# Learned estimates of DFT results (not calculations)

ML-r²SCAN gives Ge21.4In8.6La5.7O64.3 glass (remark: a learned potential made the glass) an ε(0) of 12.
ML-r²SCAN+rVV10 gives C18H36Cl4V8O6Pt (space group P-1) a valence-band hole effective mass of 25 m₀.